# Learned estimates of DFT results for real and hypothetical materials

Crystal & Space group & Case & Functional & Energy of formation [eV] \\
\hline
Be$_{3}$Si$_{2}$O$_{7}$ & P2$_{1}$, monoclinic & Va$_{\mathrm{Si}}$ (q = 0) center, Si-rich & ML-r²SCAN & 14.0 \\
GePd8 & I4/mmm & neutral Pd vacancy, Pd-rich & ML-r²SCAN & 0.8 \\
Pt2CuAl3 & P-3m1 & neutral Cu vacancy, Cu-rich & ML-r²SCAN & -0.2 \\
Tl$_{2}$CuVSe$_{4}$ & C222$_{1}$, orthorhombic & Va$_{\mathrm{Se}}$ (q = 0) center, Se-rich & ML-r2SCAN+rVV10 & 2.4 \\
Mg$_{2}$MnWN$_{4}$ & P6$_{3}$/mmc, hexagonal & Va$_{\mathrm{N}}$ (q = 0) center, N-rich & ML-r²SCAN & 1.6 \\
Mg$_{6}$Pt$_{5}$Cu & P2/m, monoclinic & Va$_{\mathrm{Pt}}$ (q = 0) center, Pt-rich & ML-r²SCAN & 1.7 \\
lithium lanthanum double tungstate & P$\bar{1}$, triclinic & Va$_{\mathrm{O}}$ (q = 0) center, O-rich & ML-r²SCAN & 5.1 \\
ScGe$_{3}$ & Cmcm, orthorhombic & Va$_{\mathrm{Ge}}$ (q = 0) center, Ge-rich & ML-r2SCAN+rVV10 & 1.0 \\
NaCuSe & Pnma, orthorhombic & Va$_{\mathrm{Se}}$ (q = 0) center, Se-rich & ML-r2SCAN+rVV10 & 3.5 \\
BiSiTe$_{3}$ & R$\bar{3}$, rhombohedral & Va$_{\mathrm{Te}}$ (q = 0) center, Te-rich & ML-r2SCAN+D4 & 1.8 \\
Ca2Ru3H10 & C2/m & neutral H vacancy, H-rich & ML-r²SCAN & 1.1 \\
Ca$_{2}$BiIrO$_{6}$ & P2$_{1}$/c, monoclinic & Va$_{\mathrm{O}}$ (q = 0) center, O-rich & ML-r²SCAN & 2.8 \\
NbCoB$_{3}$ & Cmcm, orthorhombic & Va$_{\mathrm{B}}$ (q = 0) center, B-rich & ML-r²SCAN & 0.9 \\
TaScGe & Pnma, orthorhombic & Va$_{\mathrm{Sc}}$ (q = 0) center, Sc-rich & ML-r²SCAN & 2.6 \\
SrNi$_{3}$Ag$_{4}$ & P4/mmm, tetragonal & Va$_{\mathrm{Sr}}$ (q = 0) center, Sr-rich & ML-r²SCAN & 2.7 \\
GaInTe$_{2}$ & I$\bar{4}$2d, tetragonal & Va$_{\mathrm{Ga}}$ (q = 0) center, Ga-rich & ML-r2SCAN+rVV10 & 1.0 \\
rubidium magnesium trifluoride & P6$_{3}$/mmc, hexagonal & Va$_{\mathrm{Rb}}$ (q = 0) center, Rb-rich & ML-r²SCAN & 8.2 \\
Np2TlSe & Cmcm & neutral Tl vacancy, Tl-rich & ML-r2SCAN+rVV10 & 1.6 \\
ScAl$_{3}$N$_{4}$ & Pm$\bar{3}$m, cubic & Va$_{\mathrm{N}}$ (q = 0) center, N-rich & ML-r²SCAN & 4.6 \\
PbBa4S3 & Pm-3m & neutral S vacancy, S-rich & ML-r2SCAN+rVV10 & 4.9 \\
LaBi$_{3}$S$_{6}$ & P2$_{1}$/m, monoclinic & Va$_{\mathrm{S}}$ (q = 0) center, S-rich & ML-r2SCAN+rVV10 & 1.9 \\
Sr6Pt5Se15 & R32 & neutral Se vacancy, Se-rich & ML-r²SCAN & 1.4 \\
CsNd2AgSe4 & Cmcm & neutral Ag vacancy, Ag-rich & ML-r²SCAN & 1.0 \\
C$_{13}$H$_{20}$O$_{2}$ & Cc, monoclinic & Va$_{\mathrm{C}}$ (q = 0) center, C-rich & ML-r²SCAN & 0.2 \\